Surrogate-model predictions

## film of ZrH2(101) on SrMg2As2(0001)
ML-predicted r2SCAN+rVV10 results
remark: this method failed a lab check: work of separation
separation work: 1 J m⁻²

## film of TaN(10-10) [P-6m2] on Ag2F(01-11)
ML-predicted r2SCAN+rVV10 results
separation work: 1.2 J m⁻²

## film of CuTe(001) on hexagonal ZnS(10-10) [4H polytype]
ML-predicted r2SCAN+rVV10 results
remark: this method failed a lab check: work of separation
separation work: 0.3 J m⁻²

## CoAl(110)/YB2(10−11)
ML-predicted r2SCAN+rVV10 results
remark: this method has passed no lab check, and failed one on pairs that react
ideal work of separation (W_sep): 3 J m⁻²

## film of Ni3S2(10-11) on Ni5Ge3(100)
ML-predicted r2SCAN+rVV10 results
separation work: 2.2 J m⁻²

## film of HfSiS(001) on GeS(001)
ML-predicted r2SCAN+rVV10 results
remark: this method failed a lab check: work of separation
separation work: 0.5 J m⁻²

## Pm-3m TbMg(100) on I4/mmm Gd2BiO2(103)
ML-predicted r2SCAN+rVV10 results
separation work: 1.9 J m⁻²

## film of V2AlC(0001) on SmRh(111)
ML-predicted r2SCAN+rVV10 results
separation work: 4 J m⁻²

## film of YZn(100) on CuMnAs(001)
ML-predicted r2SCAN+rVV10 results
separation work: 3.2 J m⁻²

## film of KCl(110) on BiOF(001)
ML-predicted r2SCAN+rVV10 results
separation work: 0.4 J m⁻²

## film of Ta2B(001) on RuAl(110)
ML-predicted r2SCAN+rVV10 results
separation work: 5 J m⁻²

## film of LaRh2(110) on Bi2O3(10-1)
ML-predicted r2SCAN+rVV10 results
remark: this method failed a lab check: work of separation
separation work: 1.8 J m⁻²

## Pm-3m KHgF3(110) on Pnma SrTa2O6(100)
ML-predicted r2SCAN+rVV10 results
separation work: 1 J m⁻²

## film of Ir2Si(001) on KDyS2(0001)
ML-predicted r2SCAN+rVV10 results
remark: this method failed a lab check: work of separation
separation work: 0.5 J m⁻²

## film of PtCoO2(01-12) on BaSnO3(110)
ML-predicted r2SCAN+rVV10 results
remark: this method failed a lab check: work of separation
separation work: 1.3 J m⁻²

## film of Cs(110) on Cd(0001)
ML-predicted r2SCAN+rVV10 results
separation work: 0.6 J m⁻²

## film of α-W(100) on TaSb2(20-1)
ML-predicted r2SCAN+rVV10 results
separation work: 3.1 J m⁻²

## Fd-3m ZnCr2O4(111) on Fd-3m ZnGa2O4(111)
ML-predicted r2SCAN+rVV10 results
separation work: 2.1 J m⁻²

## film of Nb3Se4(10-10) on AlInAs2(100) [zincblende (110)]
ML-predicted r2SCAN+rVV10 results
remark: this method failed a lab check: work of separation
separation work: 0.9 J m⁻²

## film of Ta5Si3(211) on Cu(100)
ML-predicted r2SCAN+rVV10 results
separation work: 3.7 J m⁻²

## film of YCo5(10-10) on Pt2Ge(11-21)
ML-predicted r2SCAN+rVV10 results
separation work: 3.4 J m⁻²

## film of In(110) on TaRu(111)
ML-predicted r2SCAN+rVV10 results
separation work: 3.2 J m⁻²

## film of MgS(100) on LiAlSi(100)
ML-predicted r2SCAN+rVV10 results
separation work: 0.7 J m⁻²

## film of TiTc(100) on MoP2(010)
ML-predicted r2SCAN+rVV10 results
separation work: 4.4 J m⁻²